Machine-learning estimates, not calculations

Fddd SrN6(001) on Ima2 Ba2In2O5(100) / ML-estimated r2SCAN+rVV10 / interfacial work of separation 1.1 J m-2
tetragonal Ga$_{2}$Te$_{5}$ (121)/cubic NaBr (100) interface / ML-estimated r2SCAN+rVV10 / interfacial work of separation 0.2 J m-2
cubic Sc$_{3}$InN (100)/tetragonal Ni$_{3}$P (110) interface / ML-estimated r2SCAN+rVV10 / interfacial work of separation 3.1 J m-2
CaZrO$_{3}$ (001) with a Ce (111) overlayer / ML-estimated r2SCAN+rVV10 (remark: this method failed a lab check: a work of adhesion's change between two substrates) / interfacial work of separation 1.6 J m-2
I4/mmm Ba2SnO4(001) on P63mc InN(10-10) / ML-estimated r2SCAN+rVV10 / interfacial work of separation 0.8 J m-2
Mg-ended KMgF$_{3}$ (001) with a Ni (111) overlayer / ML-estimated r2SCAN+rVV10 (remark: this method failed a lab check: a work of adhesion's change between two substrates) / interfacial work of separation 0.6 J m-2
hexagonal ZrTe (11$\bar{2}$0)/tetragonal TaP (001) interface / ML-estimated r2SCAN+rVV10 / interfacial work of separation 3 J m-2
Pm-3n V3Ge(100) on P21/c Pd7Se2(10-1) / ML-estimated r2SCAN+rVV10 / interfacial work of separation 4 J m-2
tetragonal V$_{3}$B$_{2}$ (100)/orthorhombic Cu$_{2}$SnTe$_{3}$ (010) interface / ML-estimated r2SCAN+rVV10 / interfacial work of separation 2.4 J m-2
tetragonal NbP (001)/orthorhombic SrY$_{2}$O$_{4}$ (001) interface / ML-estimated r2SCAN+rVV10 (remark: this method failed a lab check: work of separation) / interfacial work of separation 2.3 J m-2
cubic PrHg (110)/monoclinic NbSb$_{2}$ (20$\bar{1}$) interface / ML-estimated r2SCAN+rVV10 / interfacial work of separation 1.9 J m-2
hexagonal Zn (0001)/orthorhombic Ag$_{2}$SeO$_{4}$ (001) interface / ML-estimated r2SCAN+rVV10 (remark: this method failed a lab check: work of separation) / interfacial work of separation 0.9 J m-2
cubic GaSb (100)/tetragonal Ba$_{2}$SnO$_{4}$ (001) interface / ML-estimated r2SCAN+rVV10 / interfacial work of separation 1 J m-2
cubic Pd$_{3}$Sn (100)/orthorhombic TiB (101) interface / ML-estimated r2SCAN+rVV10 / interfacial work of separation 4.5 J m-2
cubic ZrRu (100)/tetragonal LaOCl (001) interface / ML-estimated r2SCAN+rVV10 (remark: this method failed a lab check: work of separation) / interfacial work of separation 1 J m-2
Pnma Ru2Si(010) on Fm-3m Ag(110) / ML-estimated r2SCAN+rVV10 / interfacial work of separation 2.5 J m-2
tetragonal InGaSb$_{2}$ (100) [zincblende (110)]/cubic Ag$_{2}$MoO$_{4}$ (110) interface / ML-estimated r2SCAN+rVV10 / interfacial work of separation 0.9 J m-2
tetragonal Nb$_{5}$Se$_{4}$ (100)/orthorhombic Nb$_{3}$B$_{4}$ (001) interface / ML-estimated r2SCAN+rVV10 / interfacial work of separation 1.8 J m-2
I4/mmm Pt2Si(112) on P6/mmm ScB2(11-20) / ML-estimated r2SCAN+rVV10 / interfacial work of separation 3.7 J m-2
Bi$_{2}$O$_{3}$ (010) with a Ta (110) overlayer / ML-estimated r2SCAN+rVV10 (remark: this method failed a lab check: a work of adhesion's change between two substrates) / interfacial work of separation 2.2 J m-2
R-3m B6P(10-11) on Pbcn Rh2S3(010) / ML-estimated r2SCAN+rVV10 / interfacial work of separation 3 J m-2
tetragonal MoO$_{2}$ (100)/trigonal MgI$_{2}$ (0001) interface / ML-estimated r2SCAN+rVV10 (remark: this method failed a lab check: work of separation) / interfacial work of separation 0.2 J m-2
P6222 TaGe2(0001) on P3121 GeO2(10-10) / ML-estimated r2SCAN+rVV10 (remark: this method failed a lab check: work of separation) / interfacial work of separation 2.7 J m-2
P63/mmc Nb2GaC(0001) on Fm-3m LaH2(111) / ML-estimated r2SCAN+rVV10 / interfacial work of separation 2.5 J m-2